Estimates, from a fitted model

Columns: ML-estimated high-frequency dielectric constant; ML-estimated highest optical phonon frequency [cm-1]; ML-estimated average volume per atom [Å³]; ML-estimated Young modulus [GPa]
Fe<sub>0.84</sub>Cu<sub>0.16</sub>Cr<sub>2</sub>S<sub>4</sub> is 12 380 17.6 98
CoI<sub>3</sub> is 6.2 220 34 21.3
Cu<sub>2</sub>MnSnS<sub>0.2</sub>Se<sub>3.8</sub> (#82) is 9 280 24 55
GdO3 is 4.0 930 12.4 125
Cr<sub>0.7</sub>V<sub>0.3</sub>Se is 10 280 18.3 79
ZrI<sub>4</sub> is 5.1 230 41 17.2
Ba<sub>0.8</sub>Ca<sub>0.2</sub>F<sub>2</sub> is 2.2 340 18.0 71
GaC is 7.9 850 12.4 222
Sm<sub>2</sub>Cs<sub>3</sub>F<sub>9</sub> is 2.2 430 21 36.4
Ce<sub>1.2</sub>Eu<sub>0.8</sub>O<sub>3</sub> is 4.4 520 15.5 146
Ga0.92Cu0.08P is 10 390 19.9 119
Cd3Ge2H14 is 4.1 1800 12.3 30.6
SbP is 24 310 24 69
TaScS<sub>4</sub> is 9 400 21 63
CuLu<sub>2</sub>O<sub>4</sub> is 5.8 630 11.9 184
Pb0.14Si0.86Te is 17 380 28 44.6
Hf0.7Y0.3O1.9 is 4.2 780 12.2 238
P4mm SrZr0.16Ti0.84O3 is 5.1 690 12.2 240